# Surrogate-model predictions for real and hypothetical materials

Q: What does ML-DFT-r2SCAN give for IrTi on amorphous HfSiO4 (remark: a learned potential made the glass; this method failed a lab check)?
A: The effective work function is 4.17 eV.

Q: What does ML-DFT-r2SCAN give for a crystalline Ti3ScN4 electrode on a-Al2O3 (remark: a learned potential made the glass; this method failed a lab check)?
A: The effective work function is 3.36 eV.

Task: estimate the ML-DFT-r2SCAN result for a W3Ti electrode on a-HfSiO4 (remark: a learned potential made the glass; this method failed a lab check).
Answer: effective work function 4.09 eV

Q: What does ML-DFT-r2SCAN give for a Rh3Ni electrode on a-HfO2 (remark: a learned potential made the glass; this method failed a lab check)?
A: The effective work function is 4.64 eV.

Task: estimate the ML-DFT-r2SCAN result for a largely disordered LaNb electrode on a-ZrO2 (remark: a learned potential made the glass; this method failed a lab check).
Answer: effective work function 3.51 eV

Task: estimate the ML-DFT-r2SCAN result for Sn3Tc on amorphous Al2O3 (remark: a learned potential made the glass; this method failed a lab check).
Answer: effective work function 4.22 eV

Q: What does ML-DFT-r2SCAN give for crystalline Hf3Ta on amorphous Al2O3 with 7 O/nm² between them (remark: a learned potential made the glass; this method failed a lab check)?
A: The effective work function is 3.47 eV.

Task: estimate the ML-DFT-r2SCAN result for a crystalline PtTiC2 electrode on a-HfSiO4 (remark: a learned potential made the glass; this method failed a lab check).
Answer: effective work function 4.85 eV

Q: What does ML-DFT-r2SCAN give for crystalline Ti3Mo on amorphous HfO2 with 2 O/nm² between them (remark: a learned potential made the glass; this method failed a lab check)?
A: The effective work function is 3.63 eV.

Q: What does ML-DFT-r2SCAN give for an IrW electrode on a-HfSiO4 (remark: a learned potential made the glass; this method failed a lab check)?
A: The effective work function is 4.58 eV.

Task: estimate the ML-DFT-r2SCAN result for ZnSi on amorphous HfSiO4 with 7 O/nm² between them (remark: a learned potential made the glass; this method failed a lab check).
Answer: effective work function 4.39 eV

Task: estimate the ML-DFT-r2SCAN result for a crystalline MoTiC2 electrode on a-Al2O3 (remark: a learned potential made the glass; this method failed a lab check).
Answer: effective work function 4.17 eV

Task: estimate the ML-DFT-r2SCAN result for a Cd3Ir electrode on a-HfO2 (remark: a learned potential made the glass; this method failed a lab check).
Answer: effective work function 3.82 eV

Q: What does ML-DFT-r2SCAN give for a Sr3Nb electrode on a-ZrO2, with 4.5 O/nm² at the interface (remark: a learned potential made the glass; this method failed a lab check)?
A: The effective work function is 3.48 eV.

Task: estimate the ML-DFT-r2SCAN result for a ZnCa electrode on a-Al2O3 (remark: a learned potential made the glass; this method failed a lab check).
Answer: effective work function 3.27 eV

Q: What does ML-DFT-r2SCAN give for a Ta3Fe electrode on a-HfSiO4, with 4.5 O/nm² at the interface (remark: a learned potential made the glass; this method failed a lab check)?
A: The effective work function is 4.32 eV.